# Properties predicted by machine learning for possibly hypothetical materials

When In2Ba3Sb4 (Pnma) is calculated with ML-HSEsol, the static dielectric constant κ is 19.7.
When Mo2Ni2Cd2Th3O14 (P23) is calculated with ML-r2SCAN meta-GGA, the static dielectric constant κ is 22.2.
We ran ML-r2SCANh on BeSi2C2 (P-4m2) and found that its static dielectric constant κ is 10.9.
We ran ML-r2SCAN+rVV10 on LiCu2PS4 (I-42m) and found that its static dielectric constant κ is 8.5.
We ran ML-HSE06 hybrid DFT on BaThB2O6 (Pmc21) and found that its static dielectric constant κ is 14.3.
We ran ML-r2SCAN meta-GGA on KAg2AlO3 (Pmmn) and found that its static dielectric constant κ is 9.2.
We ran ML-r2SCAN meta-GGA on VAg2LiSeS3 (Pmn21) and found that its static dielectric constant κ is 9.8.
When In2Pt2O7 (Fd-3m) is calculated with ML-r2SCAN+U and HSE06, the static dielectric constant κ is 12.6.
When KNbMoO6 (P3) is calculated with ML-r2SCAN and PBEsol+U, the static dielectric constant κ is 14.2.
We ran ML-r2SCANh on Sb2O5 (Pmmn) and found that its static dielectric constant κ is 11.0.
We ran ML-r2SCAN meta-GGA on Zn2NbO7P (Cm) and found that its static dielectric constant κ is 16.7.
When SnBa2O4 (P42/ncm) is calculated with ML-r2SCAN meta-GGA, the static dielectric constant κ is 16.7.
When InCoAgF6 (P-31c) is calculated with ML-r2SCAN+U and HSE06, the static dielectric constant κ is 5.98.
When ZrCe4O10 (R-3m) is calculated with ML-r2SCAN meta-GGA, the static dielectric constant κ is 31.5.
We ran ML-r2SCAN and r2SCAN+rVV10 on LaInBr4 (R-3m) and found that its static dielectric constant κ is 11.7.
When Ta2SnS6 (C2/c) is calculated with ML-r2SCAN meta-GGA, the static dielectric constant κ is 45.0.
When In2MoTeO8 (Cmmm) is calculated with ML-r2SCAN+U and HSE06, the static dielectric constant κ is 26.2.
We ran ML-r2SCAN+U and HSE06 on Na2MnP2O7 (P-1) and found that its static dielectric constant κ is 8.1.
We ran ML-r2SCAN meta-GGA on Ag2S3Ti4Si3O24 (P4/mmm) and found that its static dielectric constant κ is 13.4.
When BaAl2O4 (Pnma) is calculated with ML-r2SCANh, the static dielectric constant κ is 13.9.
We ran ML-r2SCAN+rVV10 on SiS (Cmc21) and found that its static dielectric constant κ is 9.5.
We ran ML-r2SCAN and r2SCAN+rVV10 on Sc2Ba2Te5 (Cmc21) and found that its static dielectric constant κ is 17.5.
We ran ML-r2SCAN0 on Cu2UO10P2 (C2/m) and found that its static dielectric constant κ is 7.2.
When Sr2Si5O12 (P2/c) is calculated with ML-r2SCAN meta-GGA, the static dielectric constant κ is 7.7.